Estimates, from a fitted model

# ML-estimated energy of formation [eV/atom]; ML-estimated Debye temperature [K]; ML-estimated volume per atom [Å³ per atom]; ML-estimated thermal conductivity [W/(m K)]
titanium trihydride is -0.27 672 6.26 20
K6O4Sr is -1.61 302 20.9 1.7
ClS4 is -0.10 171 26.4 1.8
PdCeK2SI5 is -1.38 128 37.2 0.54
CuKS2 is -0.70 240 23.4 1.4
CeB2 is -0.70 547 12.76 32
Ag3MnF7 is -1.75 193 13.59 0.67
R-3c In1.13Al0.87O3 is -2.57 584 10.65 11